Predictions of a model fitted to DFT for possibly hypothetical materials (not simulated directly).

Vacancy-mediated technetium self-diffusion in TcSi22O44(SO4) (C2) (ion charge: 2, path: the easiest) was studied in ML-r²SCAN on a learned potential's paths, where its migration barrier equals 3.18 eV.
Zn migration by the interstitial mechanism in Zn2GaPN4 (Pc) (charge: 2, path: the easiest) was studied in ML-HSE06 on a learned potential's paths, where its migration barrier equals 0.25 eV.
Within ML-r²SCAN on a learned potential's paths, Al_{i} diffusion in Ga3AlP4 (I-42m) (ion charge: 3, path: the easiest) is found to have a migration barrier of 1.26 eV.
Within ML-HSE06 on a learned potential's paths, S_{i} diffusion in La3InS6 (P21212) (path: the easiest) is found to have a migration barrier of 0.60 eV.
Vacancy-mediated tellurium self-diffusion in LiMnTe2 (P-31m) (path: the easiest) was studied in ML-r²SCAN on a learned potential's paths, where its migration barrier equals 0.72 eV.
Within ML-r²SCAN on a learned potential's paths, vacancy-mediated gold self-diffusion in CuAu7 (I4/mmm) (path: the easiest) is found to have a migration barrier of 0.50 eV.
Within ML-HSE06 on a learned potential's paths, Gd_{i} diffusion in LaGdH2I4 (P-6m2) (ion charge: 1, path: the easiest) is found to have a migration barrier of 1.45 eV.
Within ML-r²SCAN on a learned potential's paths, vacancy-mediated oxygen self-diffusion in Ta2Si2O8(SO4) (Cc) (ion charge: 1, path: the easiest) is found to have a migration barrier of 1.00 eV.
Within ML-r²SCAN on a learned potential's paths, vacancy-mediated oxygen self-diffusion in KHf2Sb2O (P4/mbm) (path: the easiest) is found to have a migration barrier of 2.06 eV.
P migration by the vacancy mechanism in P2Se3 (R-3m) (charge: 3, path: the easiest) was studied in ML-HSE06 on a learned potential's paths, where its migration barrier equals 0.88 eV.
Vacancy-mediated silver self-diffusion in Ag6AsPS8 (Pmn21) (ion charge: 1, path: the easiest) was studied in ML-HSE06 on a learned potential's paths, where its migration barrier equals 0.33 eV.
Within ML-r²SCAN on a learned potential's paths, vacancy-mediated nitrogen self-diffusion in HfSc7N8 (Fm-3m) (path: the easiest) is found to have a migration barrier of 4.11 eV.
Within ML-r²SCAN on a learned potential's paths, S_{i} diffusion in Rh7Cr4S4 (C2/m) (path: the easiest) is found to have a migration barrier of 1.15 eV.
Within ML-r²SCAN on a learned potential's paths, Zn migration by the interstitial mechanism in Zr3Zn3Ge (Fd-3m) (path: the easiest) is found to have a migration barrier of 0.43 eV.
Vacancy-mediated cesium self-diffusion in CsAu3 (R-3m) (path: the easiest) was studied in ML-r²SCAN on a learned potential's paths, where its migration barrier equals 0.54 eV.
Within ML-r²SCAN on a learned potential's paths, vacancy-mediated bismuth self-diffusion in Bi2ZrPdZn6 (Fm-3m) (path: the easiest) is found to have a migration barrier of 1.25 eV.
Within ML-HSE06 on a learned potential's paths, vacancy-mediated bismuth self-diffusion in Bi2TeS2 (Immm) (ion charge: 3, path: the easiest) is found to have a migration barrier of 0.79 eV.
Vacancy-mediated oxygen self-diffusion in CaSr3Zr4O12 (P4/mmm) (ion charge: -2, path: the easiest) was studied in ML-HSE06 on a learned potential's paths, where its migration barrier equals 0.58 eV.
Vacancy-mediated oxygen self-diffusion in Sb7GaO12 (C2/c) (ion charge: -2, path: the easiest) was studied in ML-HSE06 on a learned potential's paths, where its migration barrier equals 0.68 eV.
Within ML-r²SCAN on a learned potential's paths, vacancy-mediated cobalt self-diffusion in TaCo7 (P-6m2) (path: the easiest) is found to have a migration barrier of 0.87 eV.
Within ML-r²SCAN on a learned potential's paths, Y migration by the vacancy mechanism in Y4Ga2Ni8Sn3Ge3 (R3m) (path: the easiest) is found to have a migration barrier of 2.11 eV.
Vacancy-mediated lithium self-diffusion in LiSrGaO3 (Cc) (ion charge: 3, path: the easiest) was studied in ML-HSE06 on a learned potential's paths, where its migration barrier equals 0.98 eV.
Within ML-HSE06 on a learned potential's paths, Hg_{i} diffusion in HgGa2Te2 (R-3m) (ion charge: 1, path: the easiest) is found to have a migration barrier of 0.37 eV.
Within ML-HSE06 on a learned potential's paths, vacancy-mediated strontium self-diffusion in Sr3SiO5 (I4/mcm) (ion charge: 2, path: the easiest) is found to have a migration barrier of 1.27 eV.